Machine-learning estimates, not calculations

- α-quartz SiO2 [P3221], B on Si's site next to interstitial Si: surrogate HSE06 (remark: shallow levels aren't counted) transition level (+/−) above E_v 5.99 eV
- theta-Al2O3 [C2/m], Sc on Al's site next to interstitial Fe: estimated HSE06 binding energy for E_F = E_v + E_g/2 (positive means attraction) 0.16 eV
- GaN, C_{N}-Hf_{Ga} pair: ML-HSE06 (remark: shallow levels aren't counted) donor level (+/0) below E_c 2.88 eV
- α-quartz GeO2, Al_{Ge}-Fe_{Ge} pair: ML-predicted HSE06 (remark: shallow levels aren't counted) double donor level (2+/+) above E_v 0.04 eV
- monoclinic HfO2 [P21/c], Li on Hf's site next to Ti on Hf's site: estimated HSE06 (remark: shallow levels aren't counted) transition level (3−/4−) above E_v 4.62 eV
- ZrO2 [P42/nmc], Ag migration by the interstitial mechanism, tetragonal, charge +2: surrogate HSE06 migration barrier 1.92 eV
- 4H-SiC [P63mc], Na on C's site next to Ti on Si's site: ML-HSE06 binding energy for Na_{C}^2+ + Ti_{Si}^0 ⇌ (Na_{C}-Ti_{Si})^2+ (positive means attraction) 1.08 eV
- Si, Au_{Si}-Cl_{Si} pair: ML-HSE06 (remark: shallow levels aren't counted) double donor level (2+/+) above E_v 0.4 eV